Every entry in this file is a machine-learned estimate of what the listed functional would return, not a calculated or measured result. Some random noise has been added.

The short answer is that the ML-predicted HSE06 pair dissociation energy (energy needed to split the neutral pair into isolated neutral defects) for SiGe, ordered as zinc blende (the real alloy is random) with a vacancy left by a missing Ge atom sitting right next to one O atom in place of a host Ge atom is 1.8 eV.
Density functional theory with ML-predicted HSE06 puts the complex binding energy (sum of the two neutral formation energies minus that of the neutral pair) for the centre in HfZrO4 resulting from the capture of the H interstitial by a vacant O site at 2.5 eV.
With exchange and correlation described by ML-predicted HSE06, the pair stabilization energy (energy saved by combining two neutral defects into a neutral complex) for a complex of the Te-on-O substitution and one Ti atom in an interstitial position at nearest-neighbour separation in fluorite CeO2 is about 0.07 eV.
Note on Sb on the Si sublattice placed at the V3Ge-on-Si(110) interface (remark: an idealized interface): best-site segregation energy with ML-predicted r2SCAN is -0.6 eV.
The work of separation for the Sn(100)/zircon-type ZrSiO4(100) stack with B at a coverage of 1 ML between the layers (remark: this method failed a lab check: a work of adhesion's change between two substrates), according to ML-predicted r2SCAN+rVV10, is about 0.7 J/m².
At the ML-predicted HSE06 level, the neutral complex binding energy for interstitial S adjacent to one Li atom in an interstitial position in germanium is about 0.8 eV.
